Surrogate-model predictions

Task: estimate the ML-estimated r²SCAN+rVV10 result for MAX-phase Ti<sub>2</sub>AlN (0001)/tetragonal NbPd<sub>3</sub> (001).
Answer: work of separation 5.12 J/m²

Q: What does ML-estimated r²SCAN+rVV10 give for tetragonal Cr<sub>5</sub>B<sub>3</sub> (001)/tetragonal TmOI (001) (remark: this method failed a lab check: work of separation)?
A: The work of separation is 1.23 J/m².

Task: estimate the ML-estimated r²SCAN+rVV10 result for tetragonal Tb<sub>2</sub>O<sub>2</sub>Te (103)/β-PbF<sub>2</sub> (110).
Answer: work of separation 1.04 J/m²

Task: estimate the ML-estimated r²SCAN+rVV10 result for cubic CoSi<sub>2</sub> (111)/cubic MgPd (100).
Answer: work of separation 3.45 J/m²

Task: estimate the ML-estimated r²SCAN+rVV10 result for B2 HoRh (110)/cubic DyH<sub>2</sub> (110).
Answer: work of separation 1.63 J/m²

Q: What does ML-estimated r²SCAN+rVV10 give for hexagonal NdGa<sub>2</sub> (10-11)/PuBr3-type DyCl<sub>3</sub> (010) (remark: this method failed a lab check: work of separation)?
A: The work of separation is 0.69 J/m².

Q: What does ML-estimated r²SCAN+rVV10 give for tetragonal Ta<sub>2</sub>Si (211)/orthorhombic NiGe (101)?
A: The work of separation is 3.75 J/m².

Task: estimate the ML-estimated r²SCAN+rVV10 result for CuPd (110) on Mo-terminated Mo<sub>2</sub>B (001) (CuAl2 structure) (remark: this method has passed no lab check, and failed one on pairs that react).
Answer: work of separation 4.42 J/m²

Task: estimate the ML-estimated r²SCAN+rVV10 result for hexagonal AuSn (0001)/trigonal CaZn<sub>2</sub>As<sub>2</sub> (10-11) (remark: this method failed a lab check: work of separation).
Answer: work of separation 1.33 J/m²

Task: estimate the ML-estimated r²SCAN+rVV10 result for I41/amd Sn(110) on R-3m KNdTe2(10-11) (remark: this method failed a lab check: work of separation).
Answer: work of separation 0.48 J/m²

Task: estimate the ML-estimated r²SCAN+rVV10 result for hexagonal ZrNi<sub>3</sub> (10-10)/orthorhombic Cs<sub>2</sub>P<sub>3</sub> (111) (remark: this method failed a lab check: work of separation).
Answer: work of separation 1.51 J/m²

Q: What does ML-estimated r²SCAN+rVV10 give for CaCu5-type YCo<sub>5</sub> (0001)/orthorhombic Co<sub>2</sub>Si (101)?
A: The work of separation is 4.45 J/m².

Q: What does ML-estimated r²SCAN+rVV10 give for Fd-3m Ti2C(111) on P63/mmc Ti2GaC(0001)?
A: The work of separation is 5.34 J/m².

Q: What does ML-estimated r²SCAN+rVV10 give for orthorhombic FeAl<sub>6</sub> (100)/tetragonal InGaSb<sub>2</sub> (100) [zincblende (110)] (remark: this method failed a lab check: work of separation)?
A: The work of separation is 1.25 J/m².

Q: What does ML-estimated r²SCAN+rVV10 give for body-centered tetragonal In (101)/fcc Cu (110)?
A: The work of separation is 2.28 J/m².

Q: What does ML-estimated r²SCAN+rVV10 give for fcc Ni (100)/pyrochlore Bi<sub>2</sub>Ru<sub>2</sub>O<sub>7</sub> (110)?
A: The work of separation is 2.58 J/m².

Q: What does ML-estimated r²SCAN+rVV10 give for orthorhombic NiSi (011)/orthorhombic TiSi (210)?
A: The work of separation is 2.91 J/m².

Task: estimate the ML-estimated r²SCAN+rVV10 result for hexagonal ScB<sub>2</sub> (10-11)/cubic ErSb (100).
Answer: work of separation 1.6 J/m²

Task: estimate the ML-estimated r²SCAN+rVV10 result for Pbcn Mo2C(010) on Cmmm Ta5B6(010).
Answer: work of separation 5.51 J/m²

Task: estimate the ML-estimated r²SCAN+rVV10 result for hexagonal Zr (10-10)/orthorhombic Nb<sub>2</sub>C (201).
Answer: work of separation 4.72 J/m²

Q: What does ML-estimated r²SCAN+rVV10 give for Fd-3m YNi2(110) on Pm-3n Nb3Te(110)?
A: The work of separation is 4.63 J/m².

Task: estimate the ML-estimated r²SCAN+rVV10 result for bcc Mo (110)/bcc Nb (100).
Answer: work of separation 4.62 J/m²

Q: What does ML-estimated r²SCAN+rVV10 give for hexagonal Sc<sub>5</sub>Ge<sub>3</sub> (0001)/cubic GaP (111)B (remark: this method failed a lab check: work of separation)?
A: The work of separation is 2.8 J/m².

Q: What does ML-estimated r²SCAN+rVV10 give for tetragonal ZrAl<sub>3</sub> (001)/rhombohedral CdCl<sub>2</sub> (0001) (remark: this method failed a lab check: work of separation)?
A: The work of separation is 0.27 J/m².

Task: estimate the ML-estimated r²SCAN+rVV10 result for Pm-3m LaZn(110) on Pnma BaCeO3(001) (remark: this method failed a lab check: work of separation).
Answer: work of separation 1.74 J/m²

Task: estimate the ML-estimated r²SCAN+rVV10 result for tetragonal Ti<sub>5</sub>Si<sub>4</sub> (001)/B2 TiTc (110).
Answer: work of separation 3.84 J/m²

Q: What does ML-estimated r²SCAN+rVV10 give for tetragonal Nb<sub>5</sub>Si<sub>3</sub> (110)/orthorhombic LiB<sub>3</sub>O<sub>5</sub> (100) (remark: this method failed a lab check: work of separation)?
A: The work of separation is 1.23 J/m².

Q: What does ML-estimated r²SCAN+rVV10 give for cubic TmAu (100)/trigonal CaZn<sub>2</sub>P<sub>2</sub> (0001) (remark: this method failed a lab check: work of separation)?
A: The work of separation is 2.08 J/m².

Task: estimate the ML-estimated r²SCAN+rVV10 result for C15 NdMg<sub>2</sub> (111)/cubic CsBr (110) (remark: this method failed a lab check: work of separation).
Answer: work of separation 0.43 J/m²

Task: estimate the ML-estimated r²SCAN+rVV10 result for Pt (001) on W-terminated W<sub>2</sub>B (001) (CuAl2 structure) (remark: this method has passed no lab check, and failed one on pairs that react).
Answer: work of separation 6.7 J/m²

Task: estimate the ML-estimated r²SCAN+rVV10 result for tetragonal MoSi<sub>2</sub> (101)/cubic CdS (100) (remark: this method failed a lab check: work of separation).
Answer: work of separation 1.91 J/m²

Q: What does ML-estimated r²SCAN+rVV10 give for orthorhombic Pd<sub>3</sub>Te<sub>2</sub> (010)/cubic CoSi<sub>2</sub> (110)?
A: The work of separation is 2.41 J/m².